Neural-network predictions for known or invented materials (not calculations)

## Fe3Nb12Ir (P4/mmm)
ML-r2SCAN results
DOS at EF with SOC: 0.8 per eV per atom

## IrNiSb2 (P-3m1)
ML-r2SCAN results
DOS at EF with SOC: 0.49 per eV per atom

## Zr2NiPd9 (P4/m)
ML-r2SCAN results
DOS at EF with SOC: 0.41 per eV per atom

## W2NiPt (Cccm)
ML-r2SCAN results
DOS at EF with SOC: 0.59 per eV per atom

## Ca3Pt2In (Immm)
ML-r2SCAN results
DOS at EF with SOC: 0.49 per eV per atom

## Ba15Ca5Sc3Pd4 (Fmmm)
ML-r2SCAN results
DOS at EF with SOC: 0.8 per eV per atom

## Y2AgGa8 (P4/mmm)
ML-r2SCAN results
DOS at EF with SOC: 0.35 per eV per atom

## Bi5Ta2O12 (C2/m)
ML-r2SCAN results
DOS at EF with SOC: 0.09 per eV per atom